Surrogate-model predictions

## diamond cubic Si, Ni atom at an interstitial site beside Pd at a Si site
ML-HSE06 results
pair binding energy for a Fermi level at the valence band's top: 0.36 eV

## monoclinic HfO2, 1NN complex of the Li interstitial with the Cu_i defect
ML-predicted HSE06 results
binding energy of the complex formed via Cu_i(+2) + Li_i(+1) → Cu_i–Li_i(+3): -0.28 eV

## alpha-Al2O3 [R-3c], Li at a site normally held by Al adjacent to an interstitial H atom
ML-estimated HSE06 results
pair binding energy (Li_Al(-1) + H_i(+1) → Li_Al–H_i(0)): 1.39 eV

## 4H-SiC, P-on-C substitution paired with a single Cr interstitial at nearest-neighbour distance
surrogate HSE06 results
defect-pair binding energy for P_C(+1) + Cr_i(-1) → P_C–Cr_i(0): 0.68 eV

## monoclinic ZrO2, Fe on Zr's site next to Ga on O's site
estimated HSE06 results
binding energy (positive if they attract) (Fe_Zr(-1) + Ga_O(+4) → Fe_Zr–Ga_O(+3)): 2.82 eV

## β-Ga2O3, nearest-neighbour pair of the Fe_Ga substitutional defect and a single Fe atom replacing Ga
ML-HSE06 results
pair binding energy (Fe_Ga(0) + Fe_Ga(0) → Fe_Ga–Fe_Ga(0)): 0.1 eV

## C [Fd-3m], B_C-Fe_i pair
ML-estimated HSE06 results
fixed-charge binding energy for B_C(-1) + Fe_i(0) → B_C–Fe_i(-1): 0.36 eV